Estimated by a model fitted to DFT

## hafnon (HfSiO4), C on O's site next to Si on Hf's site
ML-estimated HSE06 results
energy lowering upon pairing, C_O(-2) + Si_Hf(-1) → C_O–Si_Hf(-3): 0.43 eV

## HfZrO4 [Pc], Y on the Zr sublattice and Lu on the Hf sublattice side by side, an ordered alloy
ML-estimated HSE06 results
binding energy of the complex formed via Lu_Hf(0) + Y_Zr(0) → Lu_Hf–Y_Zr(0): 0.72 eV

## alpha-Al2O3 [R-3c], C on Al's site next to Na on Al's site
ML-predicted HSE06 results
pair binding energy at total charge -3: -0.08 eV

## HfO2 [Pca21], complex of Re in place of one Hf atom and Sc in place of one Hf atom
surrogate HSE06 results
binding energy (attraction positive) for Re_Hf(+1) + Sc_Hf(-1) → Re_Hf–Sc_Hf(0): 0.23 eV

## antiferrodistortive SrTiO3, Ni interstitial adjacent to Ga substituting for Ti
ML-predicted HSE06 results
binding energy (positive if they attract) (Ga_Ti(-1) + Ni_i(+2) → Ga_Ti–Ni_i(+1)): 0.29 eV

## 3C-SiC, substitutional Se on the Si sublattice paired with interstitial Fe
ML-HSE06 results
stabilization energy of the pair in Se_Si(+1) + Fe_i(0) → Se_Si–Fe_i(+1): 0.49 eV

## zinc-blende GaSb, Sb on Ga's site next to interstitial Fe
surrogate HSE06 results
equilibrium binding energy at mid-gap: 0.18 eV

## InGaZnO4 [P2/m], nearest-neighbor pair of an extra, interstitial F atom and Hf in place of one Zn atom, an ordered alloy
ML-predicted HSE06 results
fixed-charge binding energy (q = +1): 1.04 eV

## α-Ge, Al on Ge's site next to Be on Ge's site
ML-HSE06 results
binding energy associated with Al_Ge(-1) + Be_Ge(-2) → Al_Ge–Be_Ge(-3): -0.87 eV

## α-quartz SiO2 [P3221], complex of an iron atom at an interstitial site and an iron interstitial
ML-predicted HSE06 results
complex binding energy for total charge -1: 0.65 eV

## monoclinic ZrO2, nearest-neighbour pair of Sn on the Zr sublattice and one Sn atom in place of a host Zr atom
surrogate HSE06 results
complex binding energy with E_F at mid-gap: 0.12 eV

## diamond cubic Si [Fd-3m], Co_i defect with one Si atom in an interstitial position as its nearest neighbour
surrogate HSE06 results
complex binding energy, Co_i(0) + Si_i(0) → Co_i–Si_i(0): 1.56 eV

## wurtzite GaN [P63mc], Si_N-Y_Ga pair
ML-HSE06 results
stabilization energy of the pair in Si_N(0) + Y_Ga(0) → Si_N–Y_Ga(0): -0.05 eV

## cubic CaF2 [Fm-3m], pair made of substitutional gallium on the calcium site and vanadium at an interstitial site
ML-estimated HSE06 results
complex binding energy (Ga_Ca′′ + vanadium_i′ → (Ga_Ca-vanadium_i)′′′, positive if bound): 1.64 eV

## rutile GeO2, silicon in place of one germanium atom beside aluminum on the germanium site
ML-estimated HSE06 results
binding energy in the neutral charge state: 0.14 eV

## bixbyite In2O3 [Ia-3], complex of substitutional Zn on the In site and S substituting for O at nearest-neighbour separation
ML-predicted HSE06 results
E_B (neutral): 1.49 eV

## litharge-type SnO, Si_Sn-Ti_Sn complex
surrogate HSE06 results
binding energy for Si_Sn(0) + Ti_Sn(0) → Si_Sn–Ti_Sn(0): 0 eV

## zinc-blende GaP [F-43m], substitutional lanthanum on the gallium sublattice paired with substitutional oxygen on the phosphorus sublattice
ML-predicted HSE06 results
binding energy (positive if they attract) (Fermi level at the conduction band's bottom): 1.25 eV

## bixbyite Y2O3, 1NN complex of C substituting for O with one Sn atom in place of a host Y atom
surrogate HSE06 results
binding energy of the pair in charge state -1: 2.31 eV

## β-Ga2O3, single O interstitial adjacent to interstitial Na
ML-predicted HSE06 results
equilibrium binding energy at the host's own trapped hole's level: -0.17 eV

## cubic diamond (C), interstitial O with the P-on-C substitution as its nearest neighbour
estimated HSE06 results
neutral-state association energy: 0.85 eV

## rutile (TiO2), S on O's site next to interstitial C
ML-predicted HSE06 results
pair binding energy at total charge 0: 0.31 eV

## wurtzite ZnO, C_Zn-V_O pair
estimated HSE06 results
fixed-charge binding energy (q = +4): -0.21 eV

## ZrSiO4 [I41/amd], nearest-neighbour pair of a single La atom replacing Zr and one Be atom in place of a host Zr atom
ML-estimated HSE06 results
association energy for Be_Zr(-2) + La_Zr(-1) → Be_Zr–La_Zr(-3): -0.18 eV